Estimated by a model fitted to DFT

With surrogate HSE06, we obtain for a Cl_O substitution paired with interstitial chromium in corundum (Al2O3) a defect-pair binding energy for Cl_O(+1) + Cr_i(+1) → Cl_O–Cr_i(+2) of -0.27 eV.

Calculations on the Li_i defect in the first coordination shell of one As atom in place of a host Hf atom in monoclinic HfO2 with ML-predicted HSE06 yield a binding energy (positive if they attract) (between neutral defects) of 3.12 eV.

Calculations on a pair made of a substitutional vanadium impurity at the C site and interstitial Li in 4H-silicon carbide with surrogate hybrid DFT (HSE06) yield an association energy (n-type limit, E<sub>F</sub> = E<sub>c</sub>, positive if bound) of 1.26 eV.